# Learned estimates of DFT results for known or invented materials

* Li2CdTiS4(100) (Pmn21): ML-DFT-r2SCAN E_vac − E_VBM 6.46 eV
* CdHfMoO6(110) (Pbcn): ML-DFT-r2SCAN E_vac − E_VBM 7.44 eV